Estimated by a model fitted to DFT

1. ZnSnF₆(011̄2)/LaFeO₃(110) junction: estimated r2SCAN+rVV10 ideal work of separation (W_sep) 1.1 J m⁻²
2. BaAu₂P₄(001)/SrAu₂O₄(112) junction: estimated r2SCAN+rVV10 ideal work of separation (W_sep) 2.2 J m⁻²
3. C2/c Bi2Se3O10(100) on Fm-3m GeTe(111): estimated r2SCAN+rVV10 ideal work of separation (W_sep) 0.4 J m⁻²
4. La(001)/Ga₂O₃(0001) (corundum structure) interface: estimated r2SCAN+rVV10 (remark: this method failed a lab check: a work of adhesion's change between two substrates) separation work 2.7 J m⁻²
5. TaN(101̄0) [P6̄m2]/cubic CdS(110) junction: estimated r2SCAN+rVV10 (remark: this method failed a lab check: work of separation) ideal work of separation (W_sep) 0.5 J m⁻²
6. SrMg₂Bi₂(101̄1)/SrMg₂Sb₂(101̄1) junction: estimated r2SCAN+rVV10 ideal work of separation (W_sep) 1.1 J m⁻²
7. Bi₂Al₄O₉(100)/AlAs(110) junction: estimated r2SCAN+rVV10 ideal work of separation (W_sep) 1.4 J m⁻²
8. hexagonal La(0001)/NbGa₃(001) junction: estimated r2SCAN+rVV10 ideal work of separation (W_sep) 2.7 J m⁻²
9. Ta₃B₂(110)/Tl(101̄1) junction: estimated r2SCAN+rVV10 ideal work of separation (W_sep) 2.2 J m⁻²
10. PrCd(100)/HfB₁₂(100) junction: estimated r2SCAN+rVV10 ideal work of separation (W_sep) 3.8 J m⁻²
11. P4/mbm Ta3B2(100) on I41/a CaMoO4(112): estimated r2SCAN+rVV10 (remark: this method failed a lab check: work of separation) ideal work of separation (W_sep) 1.9 J m⁻²
12. hexagonal Co(0001)/Cu₂HgSiSe₄(010) junction: estimated r2SCAN+rVV10 (remark: this method failed a lab check: work of separation) ideal work of separation (W_sep) 1.6 J m⁻²
13. F-43m YPtSb(100) on P42/mnm SnO2(100): estimated r2SCAN+rVV10 ideal work of separation (W_sep) 1.8 J m⁻²
14. I-42d AgAlS2(101) on C2/c MgGeO3(110): estimated r2SCAN+rVV10 ideal work of separation (W_sep) 1 J m⁻²
15. Pm-3m HoMg(110) on P21/c Co2Al9(001): estimated r2SCAN+rVV10 ideal work of separation (W_sep) 2.6 J m⁻²
16. SbI₃(011̄2)/Sb₂Te₂Se(0001) junction: estimated r2SCAN+rVV10 ideal work of separation (W_sep) 0.2 J m⁻²
17. HfW₂(111)/LaMg₂(111) junction: estimated r2SCAN+rVV10 ideal work of separation (W_sep) 3.6 J m⁻²
18. Fm-3m BaO(100) on Pm-3m KMgH3(110): estimated r2SCAN+rVV10 ideal work of separation (W_sep) 0.4 J m⁻²
19. Ge₃N₄(101̄0)/Rh₂S₃(001) junction: estimated r2SCAN+rVV10 ideal work of separation (W_sep) 1.9 J m⁻²
20. ThIr₅(101̄0)/Nb₃B₂(110) junction: estimated r2SCAN+rVV10 ideal work of separation (W_sep) 5.3 J m⁻²
21. Ta₅B₆(010)/SrSn(001) junction: estimated r2SCAN+rVV10 ideal work of separation (W_sep) 2.1 J m⁻²
22. CoSi(100)/TiIr₃(100) junction: estimated r2SCAN+rVV10 ideal work of separation (W_sep) 4.6 J m⁻²
23. VB(010)/HfW₂(110) junction: estimated r2SCAN+rVV10 ideal work of separation (W_sep) 5.5 J m⁻²
24. BaTi₂O₅(001)/Bi₂O₂Se(103) junction: estimated r2SCAN+rVV10 ideal work of separation (W_sep) 0.5 J m⁻²